Estimated by a model fitted to DFT

Task: estimate the ML-estimated DFT-HSE06 result for a defect pair of a silver atom occupying a carbon lattice site and a beryllium atom occupying a silicon lattice site in 3C-SiC (remark: shallow levels aren't counted).
Answer: trap level E_t − E_v (0/-1) 1.36 eV

Task: estimate the ML-DFT-HSE06 result for a defect pair of a tellurium atom occupying an oxygen lattice site and a zinc atom occupying a silicon lattice site in α-quartz SiO2.
Answer: pairing energy (> 0 is attractive) for p-type limit, E_F = E_v 6.16 eV

Q: What does ML-estimated DFT-HSE06 give for Al on B's site next to interstitial Cu in BN (F-43m)?
A: The pairing energy (> 0 is attractive) for Al_B^{0} + Cu_i^{-1} ⇌ (Al_B–Cu_i)^{-1} is 0.78 eV.

Q: What does ML-DFT-HSE06 give for a defect pair of a germanium atom occupying a gallium lattice site and a tungsten atom occupying a gallium lattice site in beta-Ga2O3 (remark: shallow levels aren't counted)?
A: The trap level E_t − E_v (+4/+3) is 1.49 eV.

Task: estimate the ML-estimated DFT-HSE06 result for a defect pair of an arsenic atom occupying an aluminum lattice site and an aluminum monovacancy in corundum (Al2O3).
Answer: pairing energy (> 0 is attractive) for As_Al^{+2} + V_Al^{-3} ⇌ (As_Al–V_Al)^{-1} 2.9 eV

Task: estimate the surrogate DFT-r2SCAN result for Re migration by the vacancy mechanism in GaN (P63mc) (wurtzite, on Ga's site, paired with a vacancy of Ga, charge +1).
Answer: migration barrier 2.93 eV

Q: What does ML-estimated DFT-HSE06 give for S on O's site next to Sc on Hf's site in HfO2 (Pca21)?
A: The pairing energy (> 0 is attractive) for neutral pair from neutral constituents is 1.34 eV.

Q: What does ML-predicted DFT-HSE06 give for a defect pair of a phosphorus atom occupying a tellurium lattice site and a lithium interstitial in ZnTe (zinc telluride)?
A: The pairing energy (> 0 is attractive) for neutral pair from neutral constituents is 2.76 eV.

Task: estimate the ML-predicted DFT-HSE06 result for a defect pair of a nitrogen atom occupying an oxygen lattice site and a copper interstitial in m-ZrO2.
Answer: pairing energy (> 0 is attractive) for N_O^{-1} + Cu_i^{+2} ⇌ (N_O–Cu_i)^{+1} 0.88 eV

Q: What does ML-estimated DFT-r2SCAN give for arsenic hopping between interstitial positions in orthorhombic YF3 (3+ charge state)?
A: The migration barrier is 1.73 eV.

Task: estimate the estimated DFT-HSE06 result for Cd on Si's site next to N on O's site in HfSiO4 (I41/amd).
Answer: pairing energy (> 0 is attractive) for Cd_Si^{-1} + N_O^{0} ⇌ (Cd_Si–N_O)^{-1} 1.5 eV

Q: What does ML-predicted DFT-HSE06 give for a vacancy of O next to interstitial Cu in cubic Y2O3 (Ia-3) (remark: shallow levels aren't counted)?
A: The trap level E_t − E_v (+4/+3) is 1.18 eV.

Task: estimate the ML-estimated DFT-r2SCAN result for In migration by the interstitial mechanism in LaAlO3 (R-3c) (rhombohedral, charge +1).
Answer: migration barrier 1.18 eV

Task: estimate the estimated DFT-HSE06 result for S on Si's site next to interstitial Na in diamond cubic Si (Fd-3m).
Answer: pairing energy (> 0 is attractive) for S_Si^{0} + Na_i^{+1} + e⁻ ⇌ (S_Si–Na_i)^{0} 0.78 eV

Task: estimate the surrogate DFT-HSE06 result for Zr on Ga's site next to a vacancy of Ga in zinc-blende GaP (F-43m).
Answer: pairing energy (> 0 is attractive) for Zr_Ga^{+1} + V_Ga^{-3} ⇌ (Zr_Ga–V_Ga)^{-2} 1.37 eV

Task: estimate the ML-predicted DFT-HSE06 result for a defect pair of a fluorine atom occupying an oxygen lattice site and a nickel interstitial in rutile TiO2.
Answer: pairing energy (> 0 is attractive) for neutral pair from neutral constituents 0.11 eV

Q: What does ML-estimated DFT-r2SCAN give for silicon hopping between interstitial positions in rhombohedral TaLiO3 (neutral charge state)?
A: The migration barrier is 0.96 eV.

Q: What does ML-DFT-HSE06 give for a defect pair of a potassium atom occupying an indium lattice site and a tellurium atom occupying a phosphorus lattice site in InP (indium phosphide)?
A: The pairing energy (> 0 is attractive) for K_In^{-1} + Te_P^{+1} ⇌ (K_In–Te_P)^{0} is 0.58 eV.

Task: estimate the surrogate DFT-HSE06 result for a defect pair of an arsenic atom occupying a zinc lattice site and a phosphorus atom occupying a zinc lattice site in ZnO (zinc oxide).
Answer: pairing energy (> 0 is attractive) for neutral pair from neutral constituents 0.02 eV

Task: estimate the ML-predicted DFT-r2SCAN result for the niobium–vacancy pair moving on the germanium sublattice in rutile GeO2 (3- charge state).
Answer: migration barrier 3.26 eV

Q: What does estimated DFT-HSE06 give for a defect pair of a beryllium atom occupying a scandium lattice site and a calcium atom occupying a scandium lattice site in cubic Sc2O3 (remark: shallow levels aren't counted)?
A: The trap level E_t − E_v (0/-2) is 1.54 eV.

Q: What does ML-predicted DFT-HSE06 give for a defect pair of an arsenic atom occupying an indium lattice site and a nickel interstitial in bixbyite In2O3 (Ia-3) (remark: shallow levels aren't counted)?
A: The trap level E_t − E_v (+4/+2) is 1.28 eV.

Task: estimate the ML-predicted DFT-HSE06 result for a defect pair of an iron interstitial and a manganese interstitial in Ge (remark: shallow levels aren't counted).
Answer: trap level E_t − E_v (+2/+1) 0.19 eV

Task: estimate the surrogate DFT-HSE06 result for a defect pair of a copper atom occupying a gallium lattice site and a scandium atom occupying a gallium lattice site in GaAs (gallium arsenide).
Answer: pairing energy (> 0 is attractive) for neutral pair from neutral constituents 0.05 eV